SrNdGaO$_{4}$ (space group No. 107)
functional: ML-r²SCAN
G: 84 GPa